Surrogate-model predictions

1. C (space group Fd-3m), P_C substitution beside a molybdenum atom occupying a carbon site: ML-estimated HSE06 energy gain upon Mo_C(+2) + P_C(+1) → Mo_C–P_C(+3) -2.85 eV
2. alpha-Al2O3 (space group R-3c), Fe on Al's site next to Sc on Al's site: surrogate HSE06 (remark: shallow levels aren't counted) location of ε(+1/0) above the valence band edge 1.21 eV
3. cubic Y2O3 (space group Ia-3), Cu-on-Y substitution adjacent to Hf on the Y sublattice: surrogate HSE06 (remark: shallow levels aren't counted) -1/-2 level relative to the VBM 5.54 eV
4. β-Si3N4 (space group P63/m), Be_Si-Hf_Si pair: surrogate HSE06 energy gain upon Be_Si(-1) + Hf_Si(0) → Be_Si–Hf_Si(-1) 0.42 eV
5. alpha-CaF2, Ga_Ca substitution paired with oxygen substituting for fluorine: surrogate HSE06 stabilization energy of the pair in Ga_Ca(+1) + O_F(-1) → Ga_Ca–O_F(0) 1.7 eV
6. hafnon, HfSiO4, C on O's site next to Sn on Si's site: estimated HSE06 (remark: shallow levels aren't counted) +6/+4 charge-state transition energy above the VBM 1.11 eV
7. diamond cubic Si (space group Fd-3m), single Cr interstitial adjacent to a vacancy on the Si sublattice: ML-predicted HSE06 binding energy (positive if they attract) (Fermi level at mid-gap) 2.3 eV
8. sinoite (Si2N2O), Li at a site normally held by Si paired with a single Hf atom replacing Si at nearest-neighbour distance: ML-predicted HSE06 fixed-charge binding energy (q = 0) 0.89 eV